Machine-learning estimates, not calculations

Fm-3m Cu(100) on I4/mcm Ta2Si(112) by ML-r²SCAN+rVV10 -> work of separation per unit area 3.73 J m-2
CuSe2(101) on top of Cu2CdSnTe4(001) by ML-r²SCAN+rVV10 (remark: this method failed a lab check: work of separation) -> work of separation per unit area 0.55 J m-2
Nb3Se4(11-20) on top of WSe2(0001) by ML-r²SCAN+rVV10 (remark: this method failed a lab check: work of separation) -> work of separation per unit area 0.19 J m-2
SrNbO3(100) on top of RhTe(10-10) by ML-r²SCAN+rVV10 -> work of separation per unit area 1.35 J m-2
P42/mmc PtS(001) on Fm-3m LiI(100) by ML-r²SCAN+rVV10 -> work of separation per unit area 0.22 J m-2
Ni(100) on top of BaSnF6(01-12) by ML-r²SCAN+rVV10 (remark: this method failed a lab check: work of separation) -> work of separation per unit area 0.67 J m-2
Cr(110) on top of Cu2O(110) by ML-r²SCAN+rVV10 (remark: this method failed a lab check: work of separation) -> work of separation per unit area 3.21 J m-2
rhombohedral InSe(0001) on top of LiZnN(100) by ML-r²SCAN+rVV10 -> work of separation per unit area 0.46 J m-2
Fe(110) on top of ScSb(100) by ML-r²SCAN+rVV10 -> work of separation per unit area 2.37 J m-2
LuIr2(110) on top of YAg(110) by ML-r²SCAN+rVV10 -> work of separation per unit area 3.73 J m-2
Fm-3m Co2FeAl(100) on Pm-3m BaNbO3(110) by ML-r²SCAN+rVV10 -> work of separation per unit area 1.81 J m-2
Cd(0001)/zabuyelite-type Li2CO3(001) by ML-r²SCAN+rVV10 (remark: this method failed a lab check: a work of adhesion's change between two substrates) -> interface separation energy 0.37 J m-2